Estimated by a model fitted to DFT

Task: estimate the ML-r2SCAN+rVV10 result for NbRu (111) on top of KDyS2 (10-14) (remark: this method failed a lab check: work of separation).
Answer: W_sep 1.83 J m-2